Calculated results with some random noise added

| Formula | Symmetry | System | Method | Remark | Result |
|---|---|---|---|---|---|
| α-Al2O3 | - | complex of a C atom occupying an O site and Zr at an Al site | approximate HSE06 | - | +3/+2 charge-state transition energy above the VBM 1.9 eV |
| monoclinic HfO2 | P21/c | Al-on-Hf substitution with a single Zr atom replacing Hf as its nearest neighbour | approximate HSE06 | the host may rearrange around Al_Hf–Zr_Hf(+1) | E(+1/0) − E_VBM 0.13 eV |